Surrogate-model predictions

Task: estimate the estimated r2SCAN+rVV10 result for cubic BaSnO3 (100) covered by tetragonal ScPO4 (110).
Answer: work per unit area to separate the interface into two free surfaces 1 J m⁻²

Task: estimate the estimated r2SCAN+rVV10 result for Im-3m Fe(110) on P4/nmm LaCuOS(101) (remark: this method failed a lab check: work of separation).
Answer: work per unit area to separate the interface into two free surfaces 2 J m⁻²